## Al3GaN4 [Cm], C replacing N
ML-HSE06 results
remark: further charges may be stable
acceptor ionization energy (0/-1): 1.43 eV

## Al2N4SrZn2 [Cm], temp. 300 K
ML-r2SCAN results
isotopically pure κ_ph: 9.9 W m-1 K-1

## gallium(II) sulfide [Pnnm], temperature: 300
ML-r2SCAN results
Tr(κ_L)/3 of the isotopically pure material at 300 K (BTE, r2SCAN functional): 12.0 W m-1 K-1

## amorphous germanium-arsenic-sulfur (30 at.% Ge, 43 at.% As and 27 at.% S)
ML-r2SCAN+rVV10 results
remark: a learned potential made the glass
ΔE_form: -0.03 eV per atom